All values below are estimates from a machine-learned model of what the named method would give, not calculations or measurements. Some random noise has been added.

ML-predicted HSE binding energy (positive if they attract) (between neutral defects) for the H(N)–Zr(i) pair in β-Si3N4 (P63/m): 2.65 eV.
[ML-predicted HSE] The binding energy Eb for neutral defects (energy cost of separating the pair) for P on Al's site next to interstitial Ag in α-Al2O3 (R-3c) is 2.7 eV.
The binding energy of the complex (positive if bound) for neutral defects that ML-predicted HSE assigns to Te on the O site next to Ru on the Si site (Te_O–Ru_Si) in zircon (ZrSiO4) is 2.5 eV.
The ML-predicted HSE result for the E_bind (> 0 is attractive) for neutral defects of Be on Ge's site next to interstitial vanadium in rutile GeO2 (P42/mnm) is 7.14 eV.
Result for a pair made of a vacant oxygen site and tantalum on the zinc site in monoclinic InGaZnO4 (P2/m, an ordered alloy), ML-predicted HSE level, binding energy (energy released on pairing) for neutral defects: -0.6 eV.
